# Properties predicted by machine learning for possibly hypothetical materials (not calculations)

ML-r2SCAN+rVV10 with HSE06 band edges gives trigonal MgI$_{2}$ (0001) on a cubic RbCl (100) substrate a conduction band offset of the film with respect to the substrate of -1.81 eV.
ML-r2SCAN+rVV10 with HSE06 band edges gives tetragonal TlAlF$_{4}$ (001) on a rhombohedral InF$_{3}$ (01$\bar{1}$2) substrate a conduction band offset of the film with respect to the substrate of 2.91 eV.
ML-r2SCAN+rVV10 with HSE06 band edges gives orthorhombic BaPbO$_{3}$ (001) on a rhombohedral Bi$_{2}$Te$_{3}$ (0001) substrate a conduction band offset of the film with respect to the substrate of -0.59 eV.
ML-r2SCAN+rVV10 with HSE06 band edges gives Cmc21 Gd3GaO6(110) on F-43m CuCl(110) (remark: 4f levels left out) a conduction band offset of the film with respect to the substrate of 1.01 eV.
ML-r2SCAN+rVV10 with HSE06 band edges gives cubic SiC$_{2}$N$_{4}$ (100) on a cubic Ba$_{2}$MgWO$_{6}$ (110) substrate a conduction band offset of the film with respect to the substrate of 1.78 eV.
ML-r2SCAN+rVV10 with HSE06 band edges predicts that Pnma Ca3SiO(110) on Fm-3m MgO(100), fit 2 has a conduction band offset of the film with respect to the substrate of -1.66 eV.
ML-r2SCAN+rVV10 with HSE06 band edges predicts that orthorhombic SrSi$_{6}$N$_{8}$ (100) on a cubic GaAs (100) substrate has a conduction band offset of the film with respect to the substrate of 1.47 eV.
ML-r2SCAN+rVV10 with HSE06 band edges gives trigonal PbSb$_{2}$O$_{6}$ (10$\bar{1}$1) on an orthorhombic Zn$_{2}$SnO$_{4}$ (101) [spinel (111)] substrate a conduction band offset of the film with respect to the substrate of 0.30 eV.
ML-r2SCAN+rVV10 with HSE06 band edges predicts that cubic ZnSe (110) on a SnSe (100) [Pnma] substrate, fit 2 has a conduction band offset of the film with respect to the substrate of 0.12 eV.
ML-r2SCAN+rVV10 with HSE06 band edges gives tetragonal ZnGeP$_{2}$ (110) on a monoclinic TiS$_{3}$ (10$\bar{1}$) substrate a conduction band offset of the film with respect to the substrate of 0.79 eV.
ML-r2SCAN+rVV10 with HSE06 band edges predicts that trigonal MgBe$_{2}$N$_{2}$ (0001) on a cubic C (111) substrate has a conduction band offset of the film with respect to the substrate of -0.51 eV.
ML-r2SCAN+rVV10 with HSE06 band edges predicts that tetragonal HfSiO$_{4}$ (101) on a rhombohedral MgB$_{9}$N (0001) substrate has a conduction band offset of the film with respect to the substrate of 1.85 eV.